Surrogate-model predictions

According to surrogate HSE06, H_i–Sc_Si in 4H-SiC in P6_3mc (remark: shallow levels aren't counted) has an E(0/−2) - E_VBM of 2.62 eV. According to estimated HSE06, Be_i–V_Si in α-quartz SiO2 (remark: shallow levels aren't counted) has an E(+2/+1) - E_VBM of 0.71 eV. At the ML-predicted HSE06 level, C_i–Si_Ga in β-Ga2O3 in C2/m (remark: shallow levels aren't counted) shows an E(+3/+2) - E_VBM of 2.13 eV.